Surrogate-model predictions for known or invented materials (not calculations)

| Formula | Functional | Remark | Predicted gap without tail states [eV] |
|---|---|---|---|
| Ge13Se34Si8Te45 glass | ML-r2SCAN+D3 | a learned potential made the glass | 1.23 |
| As6Ge37Si13Te44 glass | ML-HSE06 | a learned potential made the glass | 1.36 |